Vanadium at the In position in rhombohedral Sr3InRhO6 (No. 167) was studied in ML-r2SCAN with HSE06 band edges (remark: further charges may be stable), where its charge-state transition level (−/0) referenced to the VBM equals 3.0 eV.

Within ML-r2SCAN with HSE06 band edges, a native Bi interstitial in cubic Na3BiO3 (No. 217) (remark: further charges may be stable) is found to have a charge-state transition level (−/0) referenced to the VBM of 2.8 eV.

Within ML-DFT-HSE06, Cr at the Al position in rhombohedral CdAlSbTe (No. 160) (remark: further charges may be stable) is found to have a charge-state transition level (−/0) referenced to the VBM of 0.6 eV.

Within ML-r2SCAN+rVV10 with HSE06 band edges, Si vacancy in SiTe2 (P42/nmc) (remark: further charges may be stable) is found to have a charge-state transition level (−/0) referenced to the VBM of 0.4 eV.

Within ML-r2SCAN with HSE06 band edges, Zn at the Sb position in trigonal Sr3Ga3SbSi2Se14 (No. 150) (remark: further charges may be stable) is found to have a charge-state transition level (−/0) referenced to the VBM of 0.5 eV.

Within ML-r2SCAN with HSE06 band edges, N on O's site in Ga3AlO6 (R-3) (remark: further charges may be stable) is found to have a charge-state transition level (−/0) referenced to the VBM of 2.3 eV.

Within ML-DD-RSH-CAM, a N-on-O antisite defect in monoclinic Mg(OCN)2 (No. 15) (remark: further charges may be stable) is found to have a charge-state transition level (−/0) referenced to the VBM of 3.4 eV.

Within ML-r2SCAN with HSE06 band edges, W at the Nb position in orthorhombic CuNbS3 (No. 62) (remark: further charges may be stable) is found to have a charge-state transition level (−/0) referenced to the VBM of 1.0 eV.

Within ML-DFT-HSE06, Zr at the Y position in rhombohedral YAB (No. 155) (remark: further charges may be stable) is found to have a charge-state transition level (−/0) referenced to the VBM of 6.5 eV.

A S-on-Ag antisite defect in monoclinic AgBiGe2S6 (No. 15) was studied in ML-r2SCAN+rVV10 with HSE06 band edges (remark: further charges may be stable), where its charge-state transition level (−/0) referenced to the VBM equals 0.8 eV.

C at the Sb position in hexagonal Ba3Sr3Sb2N2 (No. 194) was studied in ML-r2SCAN+rVV10 with HSE06 band edges (remark: further charges may be stable), where its charge-state transition level (−/0) referenced to the VBM equals 0.8 eV.

Within ML-r2SCAN with HSE06 band edges, Al at the Mg position in monoclinic NaMg3Zn3SbAs4 (No. 8) (remark: further charges may be stable) is found to have a charge-state transition level (−/0) referenced to the VBM of 1.0 eV.

Ga vacancy in Mg5Ga6S14 (Cmc21) was studied in ML-r2SCAN with HSE06 band edges (remark: further charges may be stable), where its charge-state transition level (−/0) referenced to the VBM equals 1.2 eV.

Within ML-DFT-HSE06, Sn on Bi's site in BiF3 (Pnma) (remark: further charges may be stable) is found to have a charge-state transition level (−/0) referenced to the VBM of 3.0 eV.

Within ML-DFT-HSE06, interstitial F in Fr2CaZnF6 (C2) (remark: further charges may be stable) is found to have a charge-state transition level (−/0) referenced to the VBM of 1.8 eV.

Within ML-DD-RSH-CAM, Al at the Ge position in tetragonal germanium disulfide (No. 142) (remark: further charges may be stable) is found to have a charge-state transition level (−/0) referenced to the VBM of 1.1 eV.

Within ML-r2SCAN+rVV10 with HSE06 band edges, Cr at the Sc position in orthorhombic scandium(III) sulfide (No. 70) (remark: further charges may be stable) is found to have a charge-state transition level (−/0) referenced to the VBM of 1.8 eV.

Within ML-r2SCAN with HSE06 band edges, an As vacancy in monoclinic Ca3Ga2As4 (No. 15) (remark: further charges may be stable) is found to have a charge-state transition level (−/0) referenced to the VBM of 0.5 eV.

Within ML-DFT-HSE06, Cl at the Si position in monoclinic YSiBrF4 (No. 11) (remark: further charges may be stable) is found to have a charge-state transition level (−/0) referenced to the VBM of 1.5 eV.

Within ML-DFT-r2SCAN, Be at the Si position in hexagonal silicon carbide (No. 186) (remark: further charges may be stable) is found to have a charge-state transition level (−/0) referenced to the VBM of 0.4 eV.

Within ML-DFT-HSE06, Li at the Sr position in orthorhombic distrontium germanide (No. 62) (remark: further charges may be stable) is found to have a charge-state transition level (−/0) referenced to the VBM of 0.0 eV.

Within ML-DFT-HSE06, Li at the Cd position in tetragonal CdIn2SiAs4 (No. 121) (remark: further charges may be stable) is found to have a charge-state transition level (−/0) referenced to the VBM of 0.0 eV.

An Au vacancy in tetragonal AuCuCdSiS4 (No. 82) was studied in ML-DD-RSH-CAM (remark: further charges may be stable), where its charge-state transition level (−/0) referenced to the VBM equals 0.1 eV.

Zr on Y's site in Y2O2S (P-3m1) was studied in ML-DFT-HSE06 (remark: further charges may be stable), where its charge-state transition level (−/0) referenced to the VBM equals 4.0 eV.

Within ML-DFT-HSE06, the H interstitial in rhombohedral In6MoO12 (No. 148) (remark: further charges may be stable) is found to have a charge-state transition level (−/0) referenced to the VBM of 3.7 eV.

Substitutional Ga in cubic phosphorus (No. 227) was studied in ML-DD-RSH-CAM (remark: further charges may be stable), where its charge-state transition level (−/0) referenced to the VBM equals 0.6 eV.

Within ML-r2SCAN+rVV10 with HSE06 band edges, Ca at the Al position in orthorhombic aluminum thiophosphate (No. 23) (remark: further charges may be stable) is found to have a charge-state transition level (−/0) referenced to the VBM of 1.2 eV.

C on Sb's site in Mg2InSbN4 (Pmn21) was studied in ML-r2SCAN with HSE06 band edges (remark: further charges may be stable), where its charge-state transition level (−/0) referenced to the VBM equals 1.3 eV.

Within ML-DFT-HSE06, Al at the Ge position in orthorhombic Ge2SeS (No. 26) (remark: further charges may be stable) is found to have a charge-state transition level (−/0) referenced to the VBM of 0.9 eV.

Interstitial O in Sr11Al14O32 (C2) was studied in ML-r2SCAN with HSE06 band edges (remark: further charges may be stable), where its charge-state transition level (−/0) referenced to the VBM equals 2.3 eV.

O vacancy in Li2WO4 (Pnnm) was studied in ML-DFT-HSE06 (remark: further charges may be stable), where its charge-state transition level (−/0) referenced to the VBM equals 4.6 eV.

A native N interstitial in orthorhombic ScAl16N17 (No. 36) was studied in ML-DFT-HSE06 (remark: further charges may be stable), where its charge-state transition level (−/0) referenced to the VBM equals 2.8 eV.